Estimated by a model fitted to DFT

| crystal | method | remark | result |
|---|---|---|---|
| I4/mmm Mn2Au(001) on Pnma NiSi(001) | ML-estimated r2SCAN+rVV10 | - | separation work 3.6 J m⁻² |
| cubic Cu$_3$Au(110)/rhombohedral ZnPtF$_6$(01$\bar{1}$2) interface | ML-estimated r2SCAN+rVV10 | this method failed a lab check: work of separation | separation work 1.1 J m⁻² |
| Ba(110) on a V-ended aluminium diboride-type VB$_2$(0001) substrate | ML-estimated r2SCAN+rVV10 | this method has passed no lab check, and failed one on pairs that react | ideal work of separation (W$_{sep}$) 1.8 J m⁻² |
| Fm-3m Pd(111) on P63/mmc Hf(10-11) | ML-estimated r2SCAN+rVV10 | - | separation work 5.3 J m⁻² |
| cubic Al(110)/hexagonal LaBr$_3$(10$\bar{1}$0) interface | ML-estimated r2SCAN+rVV10 | this method failed a lab check: work of separation | separation work 0.3 J m⁻² |
| cubic Na$_2$S(111)/rhombohedral KNdTe$_2$(0001) interface | ML-estimated r2SCAN+rVV10 | - | separation work 0.5 J m⁻² |
| La(001) on a fluorite-type CaF$_2$(111) substrate | ML-estimated r2SCAN+rVV10 | this method failed a lab check: a work of adhesion's change between two substrates | ideal work of separation (W$_{sep}$) 0.5 J m⁻² |
| cubic NiMnSb(111)/cubic YbIn(111) interface | ML-estimated r2SCAN+rVV10 | - | separation work 2.4 J m⁻² |
| cubic Al(110)/orthorhombic Ga(001) interface | ML-estimated r2SCAN+rVV10 | - | separation work 1.5 J m⁻² |
| Cmcm TaB(001) on P4/mmm CuAu(110) | ML-estimated r2SCAN+rVV10 | - | separation work 3.5 J m⁻² |
| tetragonal Y$_2$BiO$_2$(101)/cubic Co$_2$FeAl(110) interface | ML-estimated r2SCAN+rVV10 | - | separation work 1.6 J m⁻² |
| Fm-3m TaC(100) on C2/m Sr2Ru3O10(10-1) | ML-estimated r2SCAN+rVV10 | - | separation work 2.8 J m⁻² |
| Cd(0001) on an orthorhombic perovskite-type LaScO$_3$(001) substrate | ML-estimated r2SCAN+rVV10 | this method failed a lab check: a work of adhesion's change between two substrates | ideal work of separation (W$_{sep}$) 0.6 J m⁻² |
| cubic SrMg(110)/orthorhombic Ti$_2$Se(100) interface | ML-estimated r2SCAN+rVV10 | - | separation work 1.7 J m⁻² |
| monoclinic MoO$_2$(100)/cubic SrHg(110) interface | ML-estimated r2SCAN+rVV10 | - | separation work 1.5 J m⁻² |
| hexagonal Cr$_2$AlC(10$\bar{1}$0)/hexagonal WS$_2$(0001) interface | ML-estimated r2SCAN+rVV10 | this method failed a lab check: work of separation | separation work 0.5 J m⁻² |
| tetragonal ZrSiS(001)/trigonal Se(10$\bar{1}$0) interface | ML-estimated r2SCAN+rVV10 | this method failed a lab check: work of separation | separation work 0.2 J m⁻² |
| orthorhombic SrSn(010)/hexagonal ZrNi$_3$(10$\bar{1}$0) interface | ML-estimated r2SCAN+rVV10 | - | separation work 1.8 J m⁻² |
| orthorhombic Ni$_2$Si(100)/orthorhombic CsPbBr$_3$(010) interface | ML-estimated r2SCAN+rVV10 | this method failed a lab check: work of separation | separation work 1.1 J m⁻² |
| orthorhombic YSi(010)/orthorhombic Mg$_2$SiO$_4$(010) interface | ML-estimated r2SCAN+rVV10 | this method failed a lab check: work of separation | separation work 1.6 J m⁻² |
| Re(0001) on WO3(−101) (monoclinic tungsten trioxide structure) | ML-estimated r2SCAN+rVV10 | this method failed a lab check: a work of adhesion's change between two substrates | ideal work of separation (W$_{sep}$) 1 J m⁻² |
| hexagonal LiPd(10$\bar{1}$0)/tetragonal CaHBr(001) interface | ML-estimated r2SCAN+rVV10 | this method failed a lab check: work of separation | separation work 0.6 J m⁻² |
| cubic Cu(110)/cubic Bi$_2$Ir$_2$O$_7$(111) interface | ML-estimated r2SCAN+rVV10 | - | separation work 2 J m⁻² |
| I41/amd MoB(001) on Immm K2PtS2(001) | ML-estimated r2SCAN+rVV10 | this method failed a lab check: work of separation | separation work 0.5 J m⁻² |